Predictions of a model fitted to DFT for materials that may not exist.

[ML-r2SCAN] SrSi6ON8 in Pna21: sum of infrared (IR) band intensities = 17186 km/mol
[ML-r2SCAN+rVV10 and PBEsol+U] SrFe2Se3 in Pm: sum of infrared (IR) band intensities = 925 km/mol
[ML-r2SCAN] Rb3Er(PO4)2 in P-3m1: sum of infrared (IR) band intensities = 9098 km/mol
[ML-r2SCAN+rVV10 and r2SCAN] Cs3ZnI5 in Pnma: sum of infrared (IR) band intensities = 470 km/mol
[ML-r2SCAN] NaNbO3 in Amm2: sum of infrared (IR) band intensities = 8559 km/mol
[ML-r2SCAN] ScNbO4 in Pbcn: sum of infrared (IR) band intensities = 9844 km/mol
[ML-r2SCAN+U and HSE06] CaTi2Sn2PtF18 in Cmmm: sum of infrared (IR) band intensities = 9901 km/mol
[ML-r2SCAN and HSE06] Li6Zr6Te6HBr12 in P1: sum of infrared (IR) band intensities = 7665 km/mol
[ML-r2SCAN+rVV10 and r2SCAN] SrSe2F10 in C2/c: sum of infrared (IR) band intensities = 3850 km/mol
[ML-r2SCAN] CdZnO2 in Pmc21: sum of infrared (IR) band intensities = 2143 km/mol
[ML-r2SCAN] Y2CdTe4 in Pnma: sum of infrared (IR) band intensities = 1775 km/mol
[ML-r2SCAN] La2Pr2Br3N2Cl3 in Pc: sum of infrared (IR) band intensities = 7243 km/mol
[ML-r2SCAN+rVV10 and r2SCAN] BiAsTe3 in P21/m: sum of infrared (IR) band intensities = 3106 km/mol
[ML-r2SCAN+rVV10 and r2SCAN] HgIn2Te2Se2 in Immm: sum of infrared (IR) band intensities = 1337 km/mol
[ML-r2SCAN] ThBPO3N2 in I4/mmm: sum of infrared (IR) band intensities = 10639 km/mol
[ML-r2SCAN] K3BN2 in P-1: sum of infrared (IR) band intensities = 3450 km/mol
[ML-r2SCAN+rVV10 and r2SCAN] Si10H16CdN2O4S4 in P-1: sum of infrared (IR) band intensities = 13184 km/mol
[ML-r2SCAN+U and HSE06] YMnCrSO8 in P3m1: sum of infrared (IR) band intensities = 11784 km/mol
[ML-r2SCAN] Ba2Nb2O7 in Cmc21: sum of infrared (IR) band intensities = 15556 km/mol
[ML-r2SCAN+rVV10 and HSE06] RbMnP in P4/nmm: sum of infrared (IR) band intensities = 653 km/mol
[ML-r2SCAN] Sm3DyLu3BW2O18 in P-1: sum of infrared (IR) band intensities = 24531 km/mol
[ML-r2SCAN+rVV10 and r2SCAN] BaMg2ZrCd2Sb3As in P1: sum of infrared (IR) band intensities = 2436 km/mol
[ML-r2SCAN] Li2La2Ge3O10 in I4/mmm: sum of infrared (IR) band intensities = 13773 km/mol
[ML-r2SCAN] Li3InV2O8 in P1: sum of infrared (IR) band intensities = 10690 km/mol
[ML-r2SCAN] Sc3AgO6 in P2/m: sum of infrared (IR) band intensities = 10019 km/mol
[ML-r2SCAN] AcGaO3 in Pm-3m: sum of infrared (IR) band intensities = 4211 km/mol
[ML-r2SCAN] Sc4N2S3 in Pnnm: sum of infrared (IR) band intensities = 11477 km/mol
[ML-r2SCAN] GeB2O5 in P21/c: sum of infrared (IR) band intensities = 7595 km/mol
[ML-PBEsol] Gd2Ge2O7 in Pnma: sum of infrared (IR) band intensities = 8376 km/mol
[ML-r2SCAN+rVV10 and r2SCAN] AgAl5Se8 in P-42m: sum of infrared (IR) band intensities = 4176 km/mol
[ML-r2SCAN] Cs2Pt2IClO12 in P1: sum of infrared (IR) band intensities = 8466 km/mol
[ML-r2SCAN+U and HSE06] K2Li4Zn3F12 in I4/mmm: sum of infrared (IR) band intensities = 4986 km/mol